| compound | space group | theory | high-frequency relative permittivity |
|---|---|---|---|
| NbCa7Si2Sb3N6 | Fdd2 | ML-HSE06 hybrid DFT | 7.55 |